Machine-learning estimates

tetragonal Rh5Ho2SiB2 (space group P4/mbm, No. 127), neutral vacancy on the B sublattice, μ_B at the B-rich limit / ML-r2SCAN / E_f 1.0 eV
tetragonal CuMnLa2N (space group P4/mmm, No. 123), neutral vacancy on the N sublattice, μ_N at the N-rich limit / ML-r2SCAN / E_f 3.5 eV
FeSi-type AlPd, neutral vacancy on the Al sublattice, μ_Al at the Al-rich limit / ML-r2SCAN / E_f 2.8 eV
rhombohedral Zr2LuN2 (space group R-3m, No. 166), neutral vacancy on the N sublattice, μ_N at the N-rich limit / ML-r2SCAN / E_f 4.3 eV
tetragonal Al2BaSi2O8 (space group P4_222, No. 93), neutral vacancy on the O sublattice, μ_O at the O-rich limit / ML-r2SCAN+rVV10 / E_f 6.0 eV
cubic Al5Cr24 (space group I-43m, No. 217), neutral vacancy on the Cr sublattice, μ_Cr at the Cr-rich limit / ML-r2SCAN / E_f 1.0 eV
monoclinic Y2O6W (space group C2/c, No. 15), neutral vacancy on the Y sublattice, μ_Y at the Y-rich limit / ML-r2SCAN / E_f 13.1 eV
Bi8S3 (space group R-3m), neutral Bi vacancy, Bi-rich / ML-r2SCAN+rVV10 / E_f 0.5 eV
monoclinic C8H7NO3 (space group Pc, No. 7), neutral vacancy on the O sublattice, μ_O at the O-rich limit / ML-r2SCAN / E_f 2.0 eV
monoclinic Zn3Zr4Y2N3 (space group C2/c, No. 15), neutral vacancy on the N sublattice, μ_N at the N-rich limit / ML-r2SCAN / E_f 4.5 eV
beta-BaZrP2O8, neutral vacancy on the O sublattice, μ_O at the O-rich limit / ML-r2SCAN / E_f 4.8 eV
AgSbSe (space group Pnma), neutral Ag vacancy, Ag-rich / ML-r2SCAN / E_f 0.1 eV
cubic Ta4RaSb4O14 (space group P4_332, No. 212), neutral vacancy on the O sublattice, μ_O at the O-rich limit / ML-r2SCAN / E_f 4.6 eV
monoclinic OsIrSbTeSeS (space group P2_1, No. 4), neutral vacancy on the Te sublattice, μ_Te at the Te-rich limit / ML-r2SCAN+rVV10 / E_f 4.5 eV
Hf5TiN4 (space group I4/m), neutral N vacancy, N-rich / ML-r2SCAN / E_f 3.9 eV
tetragonal InMgCuTe3 (space group I-42d, No. 122), neutral vacancy on the Cu sublattice, μ_Cu at the Cu-rich limit / ML-r2SCAN / E_f 0.4 eV
Mo3Pt2N (space group P4132), neutral N vacancy, N-rich / ML-r2SCAN / E_f 2.5 eV
Fr2NbSCl5 (space group Pm), neutral Cl vacancy, Cl-rich / ML-r2SCAN+rVV10 / E_f 2.8 eV
hexagonal Zn4Pt6Sr (space group P-6m2, No. 187), neutral vacancy on the Zn sublattice, μ_Zn at the Zn-rich limit / ML-r2SCAN / E_f 1.9 eV
tetragonal AlIn8Ca2 (space group P4/mmm, No. 123), neutral vacancy on the Ca sublattice, μ_Ca at the Ca-rich limit / ML-r2SCAN / E_f 2.1 eV
tetragonal Al2MnCr2Mo (space group P4mm, No. 99), neutral vacancy on the Cr sublattice, μ_Cr at the Cr-rich limit / ML-r2SCAN / E_f 1.3 eV
monoclinic Co2Ag2SeS3 (space group C2, No. 5), neutral vacancy on the S sublattice, μ_S at the S-rich limit / ML-r2SCAN / E_f 2.0 eV
FeTi6N4 (space group Cmcm), neutral N vacancy, N-rich / ML-r2SCAN / E_f 3.6 eV
monoclinic GaCoY4 (space group C2/c, No. 15), neutral vacancy on the Ga sublattice, μ_Ga at the Ga-rich limit / ML-r2SCAN / E_f 2.2 eV
Sr3ZrO5 (space group P4/ncc), neutral Sr vacancy, Sr-rich / ML-r2SCAN / E_f 7.7 eV
tetragonal Pd6VLiS5 (space group P4/mmm, No. 123), neutral vacancy on the S sublattice, μ_S at the S-rich limit / ML-r2SCAN / E_f 2.4 eV
orthorhombic Pt2Er5Te2 (space group Cmce, No. 64), neutral vacancy on the Er sublattice, μ_Er at the Er-rich limit / ML-r2SCAN+rVV10 / E_f 1.7 eV
cubic CdCu3O4 (space group Pm-3n, No. 223), neutral vacancy on the O sublattice, μ_O at the O-rich limit / ML-r2SCAN+U / E_f 2.5 eV
CsRbSrF4 (space group I4mm), neutral Sr vacancy, Sr-rich / ML-r2SCAN / E_f 13.2 eV
orthorhombic CrPr2C3 (space group Immm, No. 71), neutral vacancy on the C sublattice, μ_C at the C-rich limit / ML-r2SCAN+rVV10 / E_f 0.9 eV
monoclinic WMgSr2O6 (space group P2_1/c, No. 14), neutral vacancy on the Sr sublattice, μ_Sr at the Sr-rich limit / ML-r2SCAN / E_f 9.9 eV
trigonal Sn2Ta9C6 (space group P-31m, No. 162), neutral vacancy on the Ta sublattice, μ_Ta at the Ta-rich limit / ML-r2SCAN / E_f 2.4 eV